Learned estimates of DFT results for known or invented materials.

With ML-r2SCAN+rVV10, we obtain for amorphous indium-germanium-tellurium (26 at.% In, 10 at.% Ge and 64 at.% Te) (remark: a learned potential made the glass) a density of 5.72 g/cm3.

With ML-r2SCAN+U and HSE06, we obtain for Ba2FeO6Ru (Fm-3m) a high-frequency dielectric constant of 6.43.

Calculations on Au4Ge2Hf3 (P-62m) with ML-DFT (r2SCAN) (remark: without LO-TO splitting) yield an ω_max(Γ) of 215 cm^-1.

With ML-r2SCAN+rVV10 with HSE06 band edges, we obtain for Rb2Te (111)/Cu2O (111) a ΔEv (Rb2Te relative to Cu2O) of -0.62 eV.